Estimated by a model fitted to DFT

ML-HSE06 run on 4H-SiC, Zn occupying one C site in the first coordination shell of the Mg_Si substitutional defect (remark: shallow levels aren't counted) finished: transition level above valence band (0/-1) = 1.31 eV
ML-estimated HSE06 run on monoclinic ZrO2, N interstitial immediately neighbouring substitutional Fe on the Zr site (remark: shallow levels aren't counted) finished: energy of the +2/+1 transition above the valence band top = 1.13 eV
surrogate HSE06 run on silicon, substitutional Mg on the Si site with the Na interstitial as its nearest neighbour (remark: shallow levels aren't counted) finished: +1/0 charge-state transition energy above the VBM = 0.12 eV
ML-HSE06 run on bixbyite In2O3 (Ia-3), complex of Te substituting for O and an extra, interstitial O atom (remark: shallow levels aren't counted) finished: thermodynamic charge transition level (+2/0) from the valence band = 1.8 eV